| Formula | Symmetry | Case | Method | Result |
|---|---|---|---|---|
| RhAgCaF6 | No. 102 | - | ML-r²SCAN | formation energy -2.45 eV per atom |
| BeSr3O4 | No. 57 | - | ML-r2SCAN+rVV10 | formation energy -3.01 eV per atom |
| Ba8LiAg3P2Br14 | P-1 | - | ML-r2SCAN+rVV10 | effective mass of holes 2.88 m_0 |
| LiScI4 | P2/c | (010) surface | ML-r²SCAN | surface formation energy 0.07 J m⁻² |